ML estimates for known or invented materials:

[ML-r2SCANh] xenotime-type HoAsO4 (remark: without LO-TO splitting): highest-frequency Γ mode without LO–TO splitting = 915 cm⁻¹
[ML-HSE06] ZnBe3Se4 (R3m), Se vacancy (remark: further charges may be stable): donor level (1+/0) above E_v = 0.85 eV
[ML-r2SCAN+rVV10] YbGeSBr2Cl2 (Pnna): effective mass of holes = 48 m₀
[ML-HSE06+SOC] In0.0625Ga0.9375As0.5625Sb0.4375/InxGa1−xAs (x = 0.5) heterostructure, pseudomorphic on GaP0.1875Sb0.8125(001) (remark: this method failed a lab check): E_c(second layer) - E_c(first layer) = -0.31 eV
[ML-r2SCAN+rVV10] Sn(100) on Sn-ended SrSnO3(010) (orthorhombic perovskite structure) (remark: this method failed a lab check): work of separation = 1.05 J/m²
[ML-r2SCAN] CuHgPu2O8 (Pm), neutral Pu vacancy, Pu-rich: formation energy E_f = 12.52 eV
[ML-r2SCAN on a learned potential's paths] BaSr3Hf4O12 (I4mm), migration of the O vacancy, ion charge: -2, path: the easiest: barrier height for migration = 0.64 eV
[ML-r2SCAN] CaCdNi12Sb7 (Imm2): plasma energy = 2.67 eV
[ML-r2SCAN+rVV10] F-43m CdTe(110) on P42/mnm CoGa3(001) (remark: this method failed a lab check): work of separation = 1.19 J/m²
[ML-r2SCAN+rVV10] Re(0001) on B-ended VB2(0001) (aluminium diboride structure) (remark: this method failed a lab check): work of separation = 5.10 J/m²
[ML-r2SCAN+rVV10] Y3S5 (C2): estimated energy gap = 1.27 eV
[ML-r2SCAN+rVV10 with HSE06 band edges] CsPbCl3(100) (Pm-3m)/MgO(100) (Fm-3m) interface: E_v(film) - E_v(substrate) = 1.33 eV
[ML-r2SCAN] AgCuY2Te4 (P3m1), temperature: 300: isotope-pure κ_ph at T = 300 K, averaged over directions (BTE, r2SCAN) = 1.45 W/m-K
[ML-r2SCAN+rVV10] BaO(110) with a Na(110) overlayer (remark: this method failed a lab check): work of separation = 0.71 J/m²
[ML-r2SCAN] Ti4In3As3C12 (P-4m2): bulk resistivity at room temperature = 21.1 μΩ·cm
[ML-r2SCAN] film of Ta2Se on BP(001): energy per unit interface area = 0.64 J/m²
[ML-r2SCAN] SrC2 (C2/c): effective mass of holes = 4.0 m₀
[ML-r2SCAN] Co2GaBi (P-3m1): G = 20.4 GPa
[ML-r2SCAN+rVV10] Ba2RuPtP (Cm): G = 19.0 GPa
[ML-r2SCAN+rVV10] RbScS2 (P-1), Rb and Sc on each other's sites, charge: 0: formation energy of a close antisite pair = 3.08 eV
[ML-r2SCAN+U] MgFeY4Se8 (Cm) (remark: without LO-TO splitting): highest-frequency Γ mode without LO–TO splitting = 265 cm⁻¹
[an ML model of a dielectric-dependent hybrid+SOC] LaxBi1−xInO3 (x = 0.5)/BiScO3 heterostructure, pseudomorphic on BaSnO3(001) (remark: this method failed a lab check): E_c(second layer) - E_c(first layer) = -0.50 eV
[ML-r2SCAN, without spin-orbit coupling, over all directions] ScSb15O24 (Cm): electron band mass = 1.69 m₀
[ML-r2SCAN+U] Ta3V9Zn8Fe4O44 (P-1): effective mass of holes = 10.2 m₀